Estimated by a model fitted to DFT

We ran ML-estimated r2SCAN+rVV10 on an Ag(111) coating on Sc-terminated ScB2(0001) (aluminium diboride type) (remark: this method has passed no lab check, and failed one on pairs that react) and found that its ideal work of separation is 2.75 J/m2.

We ran ML-estimated r2SCAN+rVV10 on a SiC(100) (F-43m)/NaI(100) junction and found that its ideal work of separation is 0.97 J/m2.

We ran ML-estimated r2SCAN+rVV10 on a CuAu(001)/MoGe2(100) junction and found that its ideal work of separation is 3.24 J/m2.

When a PtAl(100)/Si3Ge(110) [diamond structure (100)] junction is calculated with ML-estimated r2SCAN+rVV10 (remark: this method failed a lab check: work of separation), the ideal work of separation is 2.19 J/m2.

When Fm-3m Cu(100) on Ama2 Sr2GeSe4(010) is calculated with ML-estimated r2SCAN+rVV10 (remark: this method failed a lab check: work of separation), the ideal work of separation is 0.94 J/m2.

We ran ML-estimated r2SCAN+rVV10 on a Ni(001) coating on ZnTiO3(10−14) (ilmenite type) (remark: this method failed a lab check: a work of adhesion's change between two substrates) and found that its ideal work of separation is 1.81 J/m2.

We ran ML-estimated r2SCAN+rVV10 on Im-3m Li(110) on Pm-3m Pd3Sn(110) and found that its ideal work of separation is 2.74 J/m2.

We ran ML-estimated r2SCAN+rVV10 on a Ca(111) coating on Al2O3(100) (β-gallia structure) (remark: this method failed a lab check: a work of adhesion's change between two substrates) and found that its ideal work of separation is 0.45 J/m2.

We ran ML-estimated r2SCAN+rVV10 on a Ho(10-10)/PdSi(011) junction and found that its ideal work of separation is 3.75 J/m2.

When a Nb5Ge3(101)/Mo2N(101) junction is calculated with ML-estimated r2SCAN+rVV10, the ideal work of separation is 4.62 J/m2.

We ran ML-estimated r2SCAN+rVV10 on a V2C(111)/PrCd(100) junction and found that its ideal work of separation is 3.23 J/m2.

When a HfGe2(010)/LaRu2(110) junction is calculated with ML-estimated r2SCAN+rVV10, the ideal work of separation is 3.76 J/m2.

When P-3m1 Pr2O3(01-11) on R-3m TlErS2(0001) is calculated with ML-estimated r2SCAN+rVV10, the ideal work of separation is 0.6 J/m2.

We ran ML-estimated r2SCAN+rVV10 on a c-BN(100)/Pd3P2S8(0001) junction and found that its ideal work of separation is 0.52 J/m2.

When a K2SiF6(110)/rhombohedral MoS2(0001) junction is calculated with ML-estimated r2SCAN+rVV10, the ideal work of separation is 0.21 J/m2.

When a CuAu(101) coating on In2O3(11−20) (corundum structure) is calculated with ML-estimated r2SCAN+rVV10 (remark: this method failed a lab check: a work of adhesion's change between two substrates), the ideal work of separation is 1.19 J/m2.

We ran ML-estimated r2SCAN+rVV10 on a TiAl(001)/IrP3(100) junction (remark: this method failed a lab check: work of separation) and found that its ideal work of separation is 4.91 J/m2.

When Ni(111) on WSi2(110) (molybdenum disilicide structure) is calculated with ML-estimated r2SCAN+rVV10 (remark: this method has passed no lab check, and failed one on pairs that react), the ideal work of separation is 4.5 J/m2.

We ran ML-estimated r2SCAN+rVV10 on a PrOCl(001)/SrCuAs(10-10) junction and found that its ideal work of separation is 0.65 J/m2.

When a LuIr2(111)/tetragonal GeO2(101) junction is calculated with ML-estimated r2SCAN+rVV10 (remark: this method failed a lab check: work of separation), the ideal work of separation is 3.54 J/m2.

We ran ML-estimated r2SCAN+rVV10 on a GeS(001)/HgCdTe2(100) [zincblende (110)] junction and found that its ideal work of separation is 0.25 J/m2.

When a SiTe2(01-11)/HfIr3(100) junction is calculated with ML-estimated r2SCAN+rVV10, the ideal work of separation is 4.09 J/m2.

We ran ML-estimated r2SCAN+rVV10 on a Ta2B(001)/TiAl(001) junction and found that its ideal work of separation is 5.7 J/m2.

When a Nb3Au(100)/ZnTiO3(10-14) junction is calculated with ML-estimated r2SCAN+rVV10 (remark: this method failed a lab check: work of separation), the ideal work of separation is 2.32 J/m2.

When a Hf(10-11)/ZnGa2O4(110) junction is calculated with ML-estimated r2SCAN+rVV10 (remark: this method failed a lab check: work of separation), the ideal work of separation is 3.68 J/m2.

We ran ML-estimated r2SCAN+rVV10 on a Ni2Si(100)/Sr3SiO(010) junction (remark: this method failed a lab check: work of separation) and found that its ideal work of separation is 1.79 J/m2.

When an Y(0001) coating on Nb2C(01−11) (anti-CdI2 type) is calculated with ML-estimated r2SCAN+rVV10 (remark: this method has passed no lab check, and failed one on pairs that react), the ideal work of separation is 2.97 J/m2.

We ran ML-estimated r2SCAN+rVV10 on F-43m AlSb(110) on Fd-3m La2Zr2O7(110) and found that its ideal work of separation is 0.85 J/m2.

When P63/mmc Pm(0001) on R-3m Pt2Te3(0001) is calculated with ML-estimated r2SCAN+rVV10, the ideal work of separation is 1.98 J/m2.

We ran ML-estimated r2SCAN+rVV10 on an YB12(100)/LaRu2(110) junction and found that its ideal work of separation is 4.39 J/m2.

We ran ML-estimated r2SCAN+rVV10 on a CuZn(110) coating on PbWO4(001) (scheelite type) (remark: this method failed a lab check: a work of adhesion's change between two substrates) and found that its ideal work of separation is 0.53 J/m2.

When Pm-3m VRh3(111) on Pm-3m NdZn(111) is calculated with ML-estimated r2SCAN+rVV10, the ideal work of separation is 3.46 J/m2.